Machine-learning estimates, not calculations

We ran ML-HSE06 on Asᵢ migration in zincblende ZnSe (neutral) and found that its migration barrier is 0.62 eV.
We ran ML-r2SCAN on the Hf–vacancy pair moving on the C sublattice in 4H-SiC (-2 charge state) and found that its migration barrier is 4.39 eV.
When Hfᵢ migration in rhombohedral TaLiO₃ (+4 charge state) is calculated with surrogate HSE06, the migration barrier is 3.61 eV.
When the C–vacancy pair moving on the O sublattice in α-quartz GeO₂ (-2 charge state) is calculated with surrogate r2SCAN, the migration barrier is 3.4 eV.
We ran surrogate r2SCAN on the Sc–vacancy pair moving on the Ni sublattice in fluorite-type NiSi₂ and found that its migration barrier is 3.33 eV.
When W migration by the interstitial mechanism in Y2O3 (Ia-3) (bixbyite, charge 0) is calculated with ML-predicted r2SCAN, the migration barrier is 1.78 eV.
When Ruᵢ migration in wurtzite AlN (neutral) is calculated with surrogate r2SCAN, the migration barrier is 1.77 eV.
When Pᵢ migration in polar orthorhombic HfO₂ (+3 charge state) is calculated with ML-predicted HSE06, the migration barrier is 1.55 eV.